Learned estimates of DFT results for real and hypothetical materials (not first-principles results):

[ML-r²SCAN+rVV10] NbWAsS₃ (Pm): plasma frequency = 1.8 eV
[ML-r²SCAN+rVV10] orthorhombic Cu₃Sn(001)/monoclinic Al₂O₃(100) (remark: this method failed a lab check): work of separation = 0.4 J/m²
[ML-r²SCAN+rVV10] Se12H11ClN2O (P21): mean electron effective mass = 1.8 electron masses
[ML-r²SCAN+rVV10] Ag(111) on top of ZrSi₂(001) (C49 type) (remark: this method failed a lab check): work of separation = 2.0 J/m²
[ML-HSE06 + SOC] In₀.₆₈₇₅Ga₀.₃₁₂₅P/Al₀.₆₈₇₅Ga₀.₃₁₂₅As₀.₁₂₅P₀.₈₇₅ heterostructure, strained to GaAs (001) (remark: this method failed a lab check): hole barrier from the first layer into the second = 0.2 eV
[ML-r2SCAN] Mg2S3 (P-3), (0001) surface: ionization potential = 6.3 eV
[ML-r²SCAN with HSE06's shift] non-crystalline Te₄₆Sb₂₃S₂₀Sc₁₁ (remark: a learned potential made the glass; this method failed a lab check): predicted Tauc gap = 0.9 eV
[ML-r2SCAN] Ni₃Sb/N-terminated diamond(111) Schottky junction: interface energy = 4.4 J/m²
[an ML model of a learned potential] amorphous As19S49Se32: density = 3.1 g/cm³
[ML-r2SCAN] Hf₄Zn₂CN (R3m): shear modulus = 85 GPa
[ML-r²SCAN+rVV10 with HSE06 band edges] Cd₂Ru₃O₈ (C2/m), Gd replacing Ru (Gd_Ru), in the growth limit that most favours this defect (remark: further charges may be stable): formation energy with Fermi level in mid gap = 2.3 eV
[ML-r²SCAN+rVV10] amorphous Nb35Ti31Ge27Al7 oxide (remark: a learned potential made the glass): density = 4.0 g/cm³
[ML-HSE06] Cs₄V₂O₃(SO₄)₄ (P1̄), (011) surface, from the bulk band edges: ionization potential = 7.8 eV
[ML-r2SCAN] Y2B3Ga2 (Cmmm): formation energy = -0.6 eV per atom
[ML-r²SCAN+rVV10] I41md NbP(101) on Pm-3m Ti3InN(100), fit 3 (remark: this method failed a lab check): work of separation = 3.5 J/m²
[ML-r²SCAN and r²SCAN+rVV10] ZnInGaTe₂Se₂ (P1): static dielectric constant = 11